At the ML-r2SCAN level, Mg6RhGa2 [P-62m] shows a shear modulus μ of 31.9 GPa.
At the ML-r2SCANh level, Ag2CdGeS4 [#82] shows a static k value of 8.8.
According to ML-r2SCAN with HSE06's shift, non-crystalline 88.6SiO2-4.9In2O3-3.2Al2O3-3.2WO3 (mol%) (remark: a learned potential made the glass; this method failed a lab check) has an estimated Tauc-plot optical bandgap of 5.27 eV.
According to ML-HSE06 with spin–orbit coupling, the junction between InxAl1−xAs (x = 0.125) and cadmium selenide grown on GaAs(001) (remark: this method failed a lab check) has a valence band discontinuity ΔE_v (positive if higher in In0.125Al0.875As) of 0.29 eV.
According to ML-r2SCAN, V5P9 [Cm] has a formation energy per atom of -0.65 eV/atom.
At the ML model of a dielectric-dependent hybrid with spin–orbit coupling level, the junction between BaxCa1−xSnO3 (x = 0.5) and strontium stannate grown on SrSnO3(001) (remark: this method failed a lab check) shows a valence band discontinuity ΔE_v (positive if higher in Ba0.5Ca0.5SnO3) of -0.01 eV.
According to ML-PBE0, Ra2SrTeO6 [Fm-3m] has an ε_∞ of 3.50.
According to ML-r2SCAN, LaPd5 in contact with CdZnTe2(001) has an interface energy of -0.24 J/m².
According to ML-r2SCAN, Li2GeMoO6 [#5] has an estimated band-gap energy of 2.99 eV.
At the ML-r2SCAN level, Ga2TiN3 [P-3m1] shows a shear modulus μ of 133 GPa.
According to ML-r2SCAN, a neutral In vacancy in CdInAsTe [R3m] (In-rich) has a formation enthalpy of 3.44 eV.
According to ML-r2SCAN+rVV10, F-43m ZnTe(110) on R-3m Bi2Se3(0001) (remark: this method failed a lab check) has a work of interfacial separation of 0.21 J/m².
At the ML-r2SCAN level, the (11-21) surface of CrGa2 [P6222] shows a work function φ of 4.32 eV.
At the ML-r2SCAN level, K2PaF6 [#136] shows an estimated band-gap energy of 1.22 eV.
According to ML-r2SCAN, LaPd5Sb2 [#71] has a bulk modulus K of 116 GPa.
According to ML-PBEsol, the (100) face of ZrGaSb [#43] has a work function φ of 4.00 eV.
At the ML-r2SCAN level, non-crystalline 58.9Al2O3-19.6La2O3-21.4SrO (mol%) (remark: a learned potential made the glass) shows a static dielectric constant ε_0 of 12.5.
According to ML-r2SCAN+rVV10, the HfSiTe bilayer (remark: this method failed a lab check) has an interlayer separation energy of 0.442 J/m².
At the ML-r2SCAN level, the (10-1) face of Sr2Pd3PtAu2In2 [#5] shows a work function φ of 3.59 eV.
According to ML-r2SCAN, Fe3PtSi4 [I4/mmm] has a Drude plasma frequency calculated with r2SCAN of 3.75 eV.
According to ML-r2SCAN+rVV10 with HSE06 band edges, F on Te's site in Cs3ZrTi2Ag3Te9 [Cm] (remark: further charges may be stable) has a (+/0) defect level above the top of the valence band of 0.85 eV.
At the ML-r2SCAN level, BaCuAlSe3 [#11] shows a formation energy per atom of -1.26 eV/atom.
According to ML-DD-RSH-CAM, I_Se in Zn3BeSe4 [#215] (remark: further charges may be stable) has a (+/0) defect level above the top of the valence band of 3.44 eV.
At the ML-r2SCAN level, the (0001) face of Na2OsO4 [#189] shows a surface energy of 0.51 J/m².